However they are worded, all statements below give machine-learned estimates of the named method's results, not calculations or measurements. Some random noise has been added.

The separation energy per unit area (after relaxation, impurity kept on the side that minimizes the energy) obtained with estimated r2SCAN for the Ag(111)/rutile-type OsO2(101) interface with 5.1 atoms/nm² of Al (remark: not checked against measurements) is 1.1 J/m².
The work of separation (relaxed separated slabs minus the joined interface, per unit area, with the impurity on its preferred side) that estimated r2SCAN+rVV10 assigns to a film of Au(111) on MoN-ended δ-MoN-type MoN(11-20) with H at a dose of 5.4e14 cm^-2 at the interface (remark: this method has passed no lab check, and failed one on pairs that react) is about 1.75 J/m².
We consider the Al(001)/C49-type TiSi2(001) stack with 6.3 atoms of N per square nanometre between the layers (remark: this method has passed no lab check, and failed one on pairs that react), for which the estimated r2SCAN+rVV10 relaxed work of separation (impurity left on the energetically preferred surface) is about 1.8 J/m2.
For reference, the estimated r2SCAN+rVV10 relaxed work of separation for the Nb(110)/ζ-Fe2N-type Mo2C(111) junction incorporating a sheet density of 1.0e15 H atoms per cm² (remark: this method has passed no lab check, and failed one on pairs that react) is 3.2 J/m2.
Estimated r2SCAN predicts the relaxed work of separation for an interface holding Cr at a coverage of 0.40 ML between Sn(100) and wolframite-type ZnWO4(010) (remark: not checked against measurements) to be about 0.5 J/m².
The estimated r2SCAN prediction for the separation energy per unit area (after relaxation, impurity kept on the side that minimizes the energy) of an overlayer of Sn(100) on ruthenium diboride-type RuB2(210) with Cr at a dose of 1.1e15 cm^-2 at the buried interface (remark: not checked against measurements) is 2.64 J/m2.
The value we adopt for the estimated r2SCAN+rVV10 relaxed work of adhesion of a layer of RuAl(110) on a substrate of CrB-type TaB(111) with an amount of N equivalent to 1/2 ML sandwiched between them (remark: this method has passed no lab check, and failed one on pairs that react) is about 2.90 J/m2.
The estimated r2SCAN+rVV10 prediction for the relaxed adhesion energy (work per area to split the interface, minimized over which surface keeps the impurity) of TiN(001) on C40-type TaSi2(10-11) with 1/3 ML of B trapped beneath the film (remark: this method has passed no lab check, and failed one on pairs that react) is 2.0 J/m2.
For a system consisting of the Cu(001)/Ta3N5(110) (pseudobrookite structure) stack with 12.5 atoms of B per square nanometre between the layers (remark: this method failed its lab check), the estimated r2SCAN+rVV10 relaxed adhesion energy (work per area to split the interface, minimized over which surface keeps the impurity) is 1.75 J/m².
Our estimated r2SCAN estimate of the work of separation (relaxed separated slabs minus the joined interface, per unit area, with the impurity on its preferred side) for Rh(001) in contact with ThO2(111) (fluorite structure) across an interface containing 5.5 Si atoms per square nanometre (remark: not checked against measurements) is about 0.85 J/m².
We consider the interface between Al(111) and VB(101) (CrB structure) containing 1/3 ML of H (remark: not checked against measurements), for which the estimated r2SCAN relaxed work of separation (impurity left on the energetically preferred surface) is 2.18 J/m2.
According to estimated r2SCAN+rVV10, the film-substrate work of separation (including relaxation, with the impurity remaining on the surface where it is more stable) for the Sb(0001)/Co2Si-type Ni2Si(100) interface after the addition of H at a dose of 3.9e14 cm^-2 (remark: this method has passed no lab check, and failed one on pairs that react) equals 1.1 J/m².
